Surrogate-model predictions for possibly hypothetical materials

ML-r2SCAN with HSE06 band edges run on spinel ZnRh₂O₄, Pdᵢ, in the growth limit that most favours this defect (remark: further charges may be stable) finished: formation energy with Fermi level in mid gap = 4.99 eV